Calculated results with some random noise added

compound	space group	system	theory	result
monoclinic HfO2	-	titanium on the hafnium site next to interstitial oxygen	approximate HSE06	binding energy (positive if they attract) (between neutral defects) 0.11 eV
4H-SiC	P63mc	F_C substitutional defect adjacent to an empty Si lattice site	approximate HSE06	transition level for -2/-3 relative to the VBM 2.94 eV